Estimates, from a fitted model

# ML-estimated heat of formation [eV/atom]; ML-estimated atomic volume [Å^3]; ML-estimated melting temperature T_m [K]; ML-estimated bulk modulus [GPa]; ML-estimated thermal conductivity κ [W/(m K)]
BiSe₀.₆₄S₀.₃₆I, -0.38 31.3 803 23.6 0.58
TiTe₅Bi₂, -0.40 30.7 976 33.7 1.04
Ce₂ZnN₃, -1.43 14.37 2027 145 5.4
Cs₃Sr₃Mg₂H₁₃, -0.45 17.44 901 25.0 1.79
Cd(NaO)₂ (P3̄m1, #164), -1.46 13.89 1281 65 4.95
TbZn4, -0.38 17.97 1220 77 25.4
Er₃Bi₃Br₄O₇, -2.36 18.71 1382 64 1.22
Nb₃Fe₁₁O₂₄, -2.00 11.68 1725 165 3.81
CF3, -1.71 13.19 165 6.6 2.67
RbMgBr₃, -1.96 30.7 816 18.4 0.72
SrWO₃, -2.58 12.68 2102 192 46.1
ScCCl₇, -1.26 27.2 396 9.0 1.61
AsCl5 (P63/mmc), -0.58 29.1 248 7.4 1.32
Fe2Se2WO8, -1.43 13.46 1140 64 1.71
Br6C6 (P21/c), 0.09 21.2 577 12.0 2.61
Zn3Te2Se, -0.69 26.1 1552 57 5.9